Compound; Space group; Functional; Bulk modulus of elasticity [GPa]
In₂AuCuS₄; Fmm2, #42; ML-r2SCAN+rVV10; 45
In₃Ru₄Co; I4/mmm, #139; ML-r²SCAN; 189
ordered MnAl₀.₅Ga₀.₅CuTe₄Pt; I4̄2m, #121; ML-r2SCAN+rVV10; 62
Pt₂IrIn₂₄La₁₂; R3m, #160; ML-r²SCAN; 59
Ga₂ZnCo₄Al; P4/mmm, #123; ML-r²SCAN; 155
AuNi₂Ca₂; Immm, #71; ML-r²SCAN; 74
Y6Ti2O; P21/c; ML-r²SCAN; 52
SbAs₃; R3m, #160; ML-r²SCAN; 31
BeWO₄ (beryllium tungstate); P2, #3; ML-r²SCAN; 163
ordered Ta₀.₅Nb₀.₅Ni; P4/mmm, #123; ML-r²SCAN; 217
Sn₃W₂Sc₄C₃; C2/c, #15; ML-r²SCAN; 129
ZnCu₄Zr₅; P4/mmm, #123; ML-r²SCAN; 122
NpIn₂Ba₃O₉; P3̄m1, #164; ML-r²SCAN; 128
Zn₃AuMn; P3̄, #147; ML-r²SCAN; 105
VP₂SbO₈; Cmmm, #65; ML-r2SCAN+U; 87
ReInB₃SbO₁₁; P2₁/c, #14; ML-r²SCAN; 55
C₆H₈CuN₁₀O₂; P2₁/c, #14; ML-r2SCAN+rVV10; 18
In₂TaTi₃; P3̄m1, #164; ML-r²SCAN; 123
Ga₈CoFe₂; C2/m, #12; ML-r²SCAN; 87
Ir₃RhGe₄; Pm, #6; ML-r²SCAN; 183
Lu3Co8Si3C2; Cmmm; ML-r²SCAN; 181
ZnV₂Al₂₇Mn₃Ba₆; Cm, #8; ML-r²SCAN; 58
Hg₇Ag₂As₈Cl₆; C2/m, #12; ML-r2SCAN+rVV10; 43
AuNaBr₄; P2₁/c, #14; ML-r2SCAN+rVV10; 16